Au2S3Ti (C2/m) by ML-r2SCAN + SOC → spin-splitting parameter α of the conduction band 0.0000 eV Å
SbPF6 (Fm-3m) by ML-r2SCAN + SOC → spin-splitting parameter α of the conduction band 0.0000 eV Å